Rough figures, taken from calculations and perturbed at random

We ran approximate HSE06 on magnesium substituting for silicon beside a chlorine atom occupying a carbon site in 4H-SiC (remark: at or just beyond a band edge in HSE06) and found that its +2/+1 level relative to the VBM is -0.06 eV. We ran approximate HSE06 on carbon replacing an oxygen atom next to substitutional strontium on the zirconium sublattice in monoclinic ZrO2 and found that its 0/-1 level, VBM-referenced is 3.11 eV.